Estimates, from a fitted model

# ML-estimated enthalpy of formation from the elements [eV/at.]; ML-estimated Young's modulus [GPa]
Na2TeH2Cl5: -1.08, 15.1
Li₀.₂₈₂Na₀.₆₅₈CoO₂: -1.63, 213
Ni₂FIn [#225]: -0.86, 101
ReS₂I₁₂: -0.02, 15.0
HN₃: 0.43, 15.0
Al₂FeCu: -0.26, 190
Sn₂Bi₂O₇ [#227]: -1.66, 205
TbAgF₄: -3.27, 73
Dy4Sb6O21 [I213]: -2.44, 193
ErS2: -1.93, 120
Li₄MgS₃: -1.55, 70
Nb1.431Ta3.339Te4: -0.42, 77
BaV₄Sn₂Br₂O₂₀: -1.78, 55
sodium manganate(VII): -1.36, 29.1
Sc2Co17: -0.14, 189
bismuth selenide chloride [#62]: -0.66, 31.8
AsMg₂: -0.58, 78
BiS₀.₉₁Se₀.₀₉I: -0.40, 30.5
Hg2TiSe4: -0.59, 36.5
Sc₁₅Ga₄: -0.44, 95
VNO [#122]: -1.53, 125
Tl₂B₂S₇: -0.37, 26.4
EuGe2: -0.62, 71
SCl4: -0.30, 10.9